| compound | symmetry | method | D_calc [g cm⁻³] |
|---|---|---|---|
| HfMo6O12 | Imm2, orthorhombic | ML-r2SCAN meta-GGA | 6.92 |
| Ba2ScTaWN5 | P3m1 | ML-r2SCAN meta-GGA | 8.58 |
| MgMnAsO6 | P-31c, trigonal | ML-r²SCAN+U | 4.63 |
| K2Ra2BaO4 | Cm | ML-r2SCAN meta-GGA | 5.70 |
| CaBiSbO6 | P312, trigonal | ML-r2SCAN meta-GGA | 6.14 |
| Ta9Mo3H4C8 | P63/mmc, hexagonal | ML-r2SCAN meta-GGA | 13.3 |
| dipotassium tetrabromozincate | P21/c, monoclinic | ML-r²SCAN+U | 3.31 |
| Na2Li3Mg3Sb3O14 | P-1, triclinic | ML-r2SCAN meta-GGA | 4.38 |
| Cu3Sn2GeTe6 | C2/m, monoclinic | ML-r²SCAN+rVV10 | 6.78 |
| Bi3Ce2Se | P-3m1, trigonal | ML-r2SCAN meta-GGA | 8.60 |
| Li2YAg2Se4 | P-3m1, trigonal | ML-r²SCAN+D4 | 5.26 |
| Li2Nb3V3O16 | P21/c, monoclinic | ML-HSEsol | 3.91 |
| Ca3Sc6Ni7Sn11 | P3, trigonal | ML-r2SCAN meta-GGA | 6.40 |
| Mg3Pd4Al7 | C2/m, monoclinic | ML-r2SCAN meta-GGA | 4.89 |
| GeS3 | P21/m, monoclinic | ML-r²SCAN+rVV10 | 3.07 |
| Ba4MnV2CoO11 | P-4m2 | ML-r2SCAN meta-GGA | 5.93 |
| Sc3TaC2N2 | P4/nmm, tetragonal | ML-r2SCAN meta-GGA | 6.47 |
| Ba2Ca4Ga4NiGe | C2/m, monoclinic | ML-r2SCAN meta-GGA | 4.22 |
| cadmium(II) phosphate | P21/c, monoclinic | ML-r²SCAN+rVV10 | 5.27 |
| TiSiSe | P4/nmm, tetragonal | ML-r2SCAN meta-GGA | 4.92 |
| W4ZrN3 | P3m1 | ML-r2SCAN meta-GGA | 15.0 |
| AgBi4ReO10 | P-1, triclinic | ML-HSE06 hybrid DFT | 8.91 |
| CaMn2Nb4Al4Zn | Cmcm, orthorhombic | ML-r2SCAN meta-GGA | 5.50 |
| MgCo6Pt6 | P6/mmm, hexagonal | ML-r2SCAN meta-GGA | 14.3 |